Machine-learning estimates, not calculations

InGaZnO4 (space group P2/m), complex of lutetium substituting for zinc and tungsten replacing an indium atom, an ordered alloy by ML-estimated HSE06 (remark: shallow levels aren't counted) => energy of the +4/+3 transition above the valence band top 1.8 eV
ferroelectric orthorhombic HfO2, W at a site normally held by Hf and a single O interstitial on neighbouring sites by ML-HSE06 (remark: shallow levels aren't counted) => ε(-3/-5) above the valence band maximum 5.3 eV
zinc-blende SiGe (space group F-43m), extra, interstitial Ni atom beside P at a Si site, an ordered alloy by ML-predicted HSE06 (remark: shallow levels aren't counted) => +1/0 level, VBM-referenced 1.01 eV
wurtzite GaN, single O atom replacing N paired with substitutional W on the Ga site at nearest-neighbour distance by ML-predicted HSE06 (remark: shallow levels aren't counted) => +2/+1 ionization level above the VBM 2.1 eV
baddeleyite (ZrO2), iron in place of one zirconium atom paired with an extra, interstitial hydrogen atom by ML-estimated HSE06 (remark: shallow levels aren't counted) => 0/-1 level relative to the VBM 2.9 eV
hexagonal BN, single Mn interstitial and a single Mg atom replacing B on neighbouring sites by surrogate HSE06 (remark: shallow levels aren't counted) => thermodynamic charge transition level (0/-1) from the valence band 5.08 eV
monoclinic Ga2O3, Na on Ga's site next to P on O's site by estimated HSE06 (remark: shallow levels aren't counted) => transition level above valence band (-2/-3) 3.77 eV
silicon, substitutional As on the Si site with Mn at an interstitial site as its nearest neighbour by ML-predicted HSE06 (remark: shallow levels aren't counted) => ε(+1/0) referenced to the valence band edge 0.86 eV
hexagonal La2O3, complex of the C_La substitutional defect and an interstitial Li atom at nearest-neighbour separation by ML-estimated HSE06 (remark: shallow levels aren't counted) => ε(-4/-5) above the valence band maximum 5.14 eV
zircon (ZrSiO4), complex of interstitial Na and interstitial Si by ML-predicted HSE06 (remark: shallow levels aren't counted) => ε(+1/-1) above the valence band maximum 5.03 eV
alpha-quartz SiO2, complex of carbon in place of one oxygen atom and scandium replacing a silicon atom by estimated HSE06 (remark: shallow levels aren't counted) => 0/-1 ionization level above the VBM 4.32 eV
beta-Si3N4 (space group P63/m), Sn occupying one Si site with one Sn atom in place of a host Si atom as its nearest neighbour by ML-estimated HSE06 (remark: shallow levels aren't counted) => 0/-2 level, VBM-referenced 4.11 eV
diamond, nearest-neighbor pair of W on the C site and Sn replacing a C atom by ML-estimated HSE06 (remark: shallow levels aren't counted) => ε(+1/0) referenced to the valence band edge 3.18 eV
rutile SnO2 (space group P42/mnm), 1NN complex of Nb on the Sn sublattice with O substituting for Sn by ML-predicted HSE06 (remark: shallow levels aren't counted) => transition level for +1/0 relative to the VBM 2.18 eV
bixbyite In2O3, H at an interstitial site and the Ni_i defect side by side by surrogate HSE06 (remark: shallow levels aren't counted) => transition level above valence band (+2/+1) 1.91 eV
bulk 2H-WS2, one Sc atom in place of a host W atom next to one Ca atom in place of a host W atom by surrogate HSE06 (remark: shallow levels aren't counted) => transition level above valence band (0/-1) 0.16 eV
cubic Sc2O3 (space group Ia-3), 1NN complex of the S_O substitutional defect with the N interstitial by ML-estimated HSE06 (remark: shallow levels aren't counted) => (+5/+3) level measured from the valence band maximum 0.88 eV
alpha-Al2O3 (space group R-3c), substitutional S on the O site as a nearest neighbour of As at a site normally held by O by ML-HSE06 (remark: shallow levels aren't counted) => transition level above valence band (+2/+1) 2.09 eV
Hf0.5Zr0.5O2 in hafnia's polar orthorhombic form, with Hf and Zr in alternate (001) planes, Li in place of one Hf atom paired with a vacancy on the O site by ML-estimated HSE06 (remark: shallow levels aren't counted) => -1/-2 charge-state transition energy above the VBM 4.71 eV
3C-SiC, interstitial Cr in the first coordination shell of the Cl_C substitutional defect by ML-HSE06 (remark: shallow levels aren't counted) => +4/+3 thermodynamic level (from VBM) 0.03 eV
zinc-blende InP, Ga_P-Sr_In complex by ML-estimated HSE06 (remark: shallow levels aren't counted) => ε(+3/+1) above the valence band maximum 0.37 eV
zinc-blende GaAs, single Ti atom replacing Ga paired with the H_i defect at nearest-neighbour distance by surrogate HSE06 (remark: shallow levels aren't counted) => transition level for +2/+1 relative to the VBM 0.24 eV
cuprite (Cu2O), Ga replacing a Cu atom paired with Ta substituting for Cu by surrogate HSE06 (remark: shallow levels aren't counted) => +2/+1 level relative to the VBM 1.19 eV
zinc-blende ZnSe, Li on Zn's site next to Sb on Zn's site by ML-predicted HSE06 (remark: shallow levels aren't counted) => ε(0/-1) above the valence band maximum 2.28 eV
fluorite CeO2, Be interstitial beside a Cu_Ce substitution by estimated HSE06 (remark: shallow levels aren't counted) => transition level for +2/+1 relative to the VBM 0.46 eV
wurtzite BeO, nearest-neighbour pair of one N atom in place of a host O atom and the Zr-on-Be substitution by estimated HSE06 (remark: shallow levels aren't counted) => transition level above valence band (-1/-2) 9.47 eV
cubic Y2O3 (space group Ia-3), Li substituting for Y paired with substitutional Zr on the Y sublattice by estimated HSE06 (remark: shallow levels aren't counted) => thermodynamic +2/+1 level above the valence band 0.56 eV
bulk 2H-WSe2, 1NN complex of the Sr-on-W substitution with one Se atom in an interstitial position by ML-predicted HSE06 (remark: shallow levels aren't counted) => (-1/-2) level measured from the valence band maximum 0.89 eV
zinc-blende ZnS, Al on Zn's site next to W on Zn's site by estimated HSE06 (remark: shallow levels aren't counted) => energy of the +3/+2 transition above the valence band top 1.16 eV
rhombohedral LaAlO3 (space group R-3c), yttrium substituting for lanthanum paired with a chlorine interstitial by estimated HSE06 (remark: shallow levels aren't counted) => +1/0 level relative to the VBM 2.12 eV
B1 MgO, nearest-neighbour configuration of a single Cl interstitial and Cd occupying one Mg site by estimated HSE06 (remark: shallow levels aren't counted) => position of the 0/-1 level above the VBM 4.24 eV
orthorhombic Si2N2O, 1NN complex of an extra K atom between lattice sites with one C atom in place of a host N atom by surrogate HSE06 (remark: shallow levels aren't counted) => (0/-2) level measured from the valence band maximum 6.09 eV